# Properties predicted by machine learning for real and hypothetical materials

| crystal | symmetry | method | elastic constant (C33) [GPa] |
|---|---|---|---|
| HfCuAl2 | P4/mmm | ML-r2SCAN | 203 |
| Y4Rh3Al | Pmm2 | ML-r2SCAN | 118 |
| Cd3CaMnO6 | R-3c | ML-r2SCAN+U | 274 |
| RaYb6As4F19 | R3 | ML-r2SCAN+rVV10 | 78 |
| InCu2S2 | I41/amd | ML-r2SCAN | 93 |
| SrTiVO5 | C2/c | ML-r2SCAN | 222 |
| HfTiZrAu | P4mm | ML-r2SCAN | 161 |
| Y2MoO6 | P42/mnm | ML-r2SCAN | 352 |
| La4Ga4I5 | C2/m | ML-r2SCAN+rVV10 | 58 |
| Y4Sb3S | Cmmm | ML-r2SCAN+rVV10 | 129 |
| MgCaSe2 | Cm | ML-r2SCAN+rVV10 and r2SCAN | 76 |
| CsHSeO3 | P-1 | ML-r2SCAN | 36 |
| Y4PdSi3 | Pmm2 | ML-r2SCAN | 162 |
| CuV2Co3O8 | R3m | ML-r2SCAN+U and HSE06 | 299 |
| Nd2Ni5Sb2Pd5 | P1 | ML-r2SCAN | 203 |
| Sr5Pd2Mg | I4/mcm | ML-r2SCAN | 36 |